Approximate values: calculated results with some random noise added.

Entry for tetragonal Ba4As2O(001) on a cubic AlP(110) substrate: approximate r²SCAN+rVV10 with HSE06 band edges CBO (film − the substrate) = about 0.05 eV.
Using approximate hybrid DFT (HSE06), we find that the pair binding energy for neutral pair from neutral constituents (positive = bound) for the (Al_Zr + W_Hf) complex in HfZrO4 (Pc, No. 7, chemically ordered alloy) is about 2.63 eV.
If you need the 3D migration energy barrier E_m for Ge migration by the interstitial mechanism in GaP (F-43m, zinc-blende, charge 0), approximate DFT (r2SCAN) gives about 1.20 eV.
The entry for Cmcm Fe3Al2Si4(010) on Im-3m Li(100) records the approximate r²SCAN+rVV10 ideal work of separation as 1.84 J/m2.
Entry for the (Ca_Zr + Ta_Zr) complex in baddeleyite (ZrO2) (remark: the host may rearrange around Ca_Zr(0)): approximate hybrid DFT (HSE06) pair binding energy for neutral pair from neutral constituents (positive = bound) = 3.15 eV.
For a GeBi2Te4/Bi2Te2Se van der Waals heterostructure, the CBO (top layer − the bottom layer) at the approximate r²SCAN+rVV10 with HSE06 band edges level of theory is about 0.54 eV.
For reference, the approximate DFT (r2SCAN) segregation energy at the most favorable site for Ta solute in Ag at 500 K is about -0.03 eV.
Turning to Nb(110) on top of BaO-terminated cubic perovskite-structured BaTiO3(001) (remark: the interface didn't stay intact; this method failed a lab check: a work of adhesion's change between two substrates), the approximate r²SCAN+rVV10 ideal work of separation amounts to 0.91 J/m2.
If approximate DFT (r2SCAN) is used for Sn in place of Ge at the interface of GaAs on Ge(001) (1.55×10¹⁴ per cm²), the resulting segregation energy from bulk Ge is about -0.2 eV.
